Learned estimates of DFT results for known or invented materials (not first-principles results)

crystal  symmetry  theory  high-frequency dielectric constant
NaBa3TaO6  No. 167  ML-DFT-r2SCAN  3.85
Cd3OBr5  No. 12  ML-PBEsol+U  4.19
Be5In10Si3Ge2O30  No. 2  ML-DFT-r2SCAN  3.66
La3Gd3Ga2O12  No. 182  ML-DFT-HSE06  3.88